Surrogate-model predictions

polar orthorhombic HfO2 (Pca21), complex of a Cu_Hf substitution and a copper atom at an interstitial site | ML-estimated HSE06 | binding energy for Cu_Hf(-3) + Cu_i(+1) → Cu_Hf–Cu_i(-2) 1.55 eV
4H-SiC, nearest-neighbour configuration of one B atom in place of a host Si atom and the N_i defect | ML-HSE06 | binding energy (positive if they attract) (B_Si(-1) + N_i(0) → B_Si–N_i(-1)) 1.17 eV
monoclinic ZrO2 (P21/c), K_Zr-S_O pair | ML-estimated HSE06 | binding energy (positive if they attract) (between neutral defects) 3.28 eV